- In0.25Al0.75As0.375Sb0.625/GaSb0.9375P0.0625 heterojunction, coherently strained to (001)-oriented GaAs0.375Sb0.625: ML-HSE06 + spin-orbit coupling (remark: this method failed a lab check) conduction band lineup (GaP0.0625Sb0.9375 measured from In0.25Al0.75As0.375Sb0.625) -0.2 eV
- Sb4Se3 (space group R-3m), (01-12) surface: ML-r2SCAN+rVV10 specific surface energy 0.5 J/m²
- largely disordered LaSr deposited on a-Al2O3: ML-r²SCAN (remark: a learned potential made the glass; this method failed a lab check) effective metal work function 3.2 eV
- Ga0.5625In0.4375As/AlSb0.5625As0.4375 heterojunction, coherently strained to (001)-oriented In0.875Al0.125As: ML-HSE06 + spin-orbit coupling (remark: this method failed a lab check) valence band lineup (In0.4375Ga0.5625As measured from AlAs0.4375Sb0.5625) 0.1 eV
- Ac3InS6 (space group Pnnm): ML-r²SCAN ΔEf -2.1 eV atom⁻¹
- largely disordered Hf3Ca on amorphous Al2O3 with 7 O/nm² between them: ML-r²SCAN (remark: a learned potential made the glass) W_sep (unrelaxed) 2.8 J/m²
- GaSb0.6875P0.3125/Cd0.6875Hg0.3125S heterojunction, coherently strained to (110)-oriented Ge: ML-HSE06 + spin-orbit coupling (remark: this method failed a lab check) valence band lineup (GaP0.3125Sb0.6875 measured from Hg0.3125Cd0.6875S) 1.6 eV
- Fm-3m YP(100) on Fm-3m Pd(100): ML-r2SCAN+rVV10 (remark: this method failed a lab check) W_sep 3.0 J/m²
- Mn3NbZn6CrSn4O24 (space group P-1): ML-r2SCAN+U and HSE06 total (electronic + ionic) dielectric constant 17
- crystalline Zr3AlN4 deposited on a-Al2O3: ML-r²SCAN (remark: a learned potential made the glass; this method failed a lab check) effective metal work function 4.0 eV
- Co2Mo9O25F10 (space group Pc): ML-HSE predicted energy band gap 2.8 eV
- Y4Al13In3Au12 (space group Pmc2_1): ML-GGA-PBEsol bulk modulus B 108 GPa
- ordered CsGe0.5Si0.5 (space group C2/c), (11-1) surface: ML-r²SCAN ionisation energy 2.1 eV
- Ba2Nb5O9 (space group I4_1/amd): ML-PBEsol+U (remark: without LO-TO splitting) ω_max(Γ) 658 cm⁻¹
- Zr4Zn3Al (space group P4/mmm): ML-r²SCAN bulk modulus B 111 GPa
- CaMgSi3O8 (space group P-1): ML-r²SCAN (remark: without LO-TO splitting) ω_max(Γ) 1131 cm⁻¹
- Rh3Au2 (space group R-3m), (0001) surface: ML-r2SCAN+rVV10 work function 5.2 eV
- rhombohedral Bi2Se3(0001) on top of rhombohedral RbYS2(11-20), lattice match 2: ML-r2SCAN+rVV10 (remark: this method failed a lab check) W_sep 0.3 J/m²
- CuInZrTe4 (space group I-4), (100) surface, from the bulk band edges: ML-r2SCAN+rVV10 ionisation energy 5.4 eV
- Er5Al3 (space group I4/mcm), Al–Er antisite pair, charge: 0: ML-r²SCAN E_f (close antisite pair) 1.7 eV
- C27H41NO8S (space group P1): ML-HSE ion-clamped dielectric constant 2.5
- Sr2HfZn3Si4 (space group P4/nmm): ML-r²SCAN predicted energy band gap 0.0 eV
- Au3Al2SnSi (space group Imm2): ML-r²SCAN shear modulus of elasticity 28 GPa
- a-Si40In23Te37: an ML model of a learned potential specific mass 4.8 g/cm³